Compound & Symmetry & Method & Remark & Result \\
\hline
CsF(100) grown on CuGaS$_2$(101) & - & ML-r²SCAN+rVV10 with HSE06 band edges & - & valence band offset ΔE$_v$ (positive if lower in CuGaS$_2$) -2.1 eV \\
triclinic NbPo$_2$Br$_2$ & P-1, no. 2 & ML-G0W0 with spin-orbit coupling & - & estimated E$_g$ 1.0 eV \\
junction between AlN and In$_{0.1875}$Al$_{0.1875}$Ga$_{0.625}$N on GaN(0001) & - & ML-HSE06 + SOC & this method failed a lab check & valence band offset ΔE$_v$ (positive if lower in In$_{0.1875}$Al$_{0.1875}$Ga$_{0.625}$N) -0.6 eV \\
film of Y(0001) on Nb$_2$O$_5$(110) & - & ML-r²SCAN+rVV10 & this method failed a lab check & interfacial cleavage energy 3.5 J/m² \\